Estimates from a network trained on simulations for materials that may not exist:

crystal & space group & theory & direct absorption onset at α = 1 μm⁻¹ [eV] \\
\hline
C$_{12}$H$_{34}$Cl$_2$N$_2$O$_2$ & P$\bar{1}$ & ML-r2SCAN+rVV10 shifted to the HSE06 gap & 7.40 \\